Estimates, from a fitted model

For each compound: ML-estimated static dielectric constant; ML-estimated shear modulus [GPa]; ML-estimated volume per atom [Å³ per atom]
TlInSiGeS6: 13.3, 15.5, 24.5
Ba2Tm2ZnGe2O10: 13.0, 53, 14.10
ReBr4: 5.6, 7.8, 29.3
Al0.9In0.1N: 9.7, 115, 10.90
K2B7H5O14: 5.1, 20.0, 10.47
Ge0.8Si0.2Sc12O20: 15.7, 79, 11.89
Sr2PrSbTe6: 27.1, 18.4, 33.8
Zn3GeO4Br2: 7.1, 22.2, 17.96
CuSi2: 17.5, 54, 15.55
Sn0.78Co0.22O2: 13.4, 89, 11.33
Mg0.42Be0.58O: 8.7, 131, 8.04
Pt3(BiO3)4: 19.5, 68, 13.04
As2O7W: 15.5, 31.0, 13.90
BaSr(WO4)2: 9.5, 32.0, 15.23
Ti0.25Zr0.25Hf0.25Sn0.245Pb0.005O2: 28.0, 76, 11.46
Ca4SmAl3O10: 12.6, 62, 13.05
Sm2O2(TiN2) (P-3m1, No. 164): 56, 86, 13.41
ErNbO4: 18.2, 67, 12.15
Tl2Pb2O7: 23.8, 52, 13.80
Gd2MnFeO6: 21.5, 70, 11.63
Pt(Bi3O5)4: 37.4, 29.2, 16.09
Rb2CoSiO4 (Cmc21, No. 36): 7.6, 24.3, 16.53
TlNbS4: 18.7, 13.1, 24.2
SrTi2NiO6: 54, 84, 11.20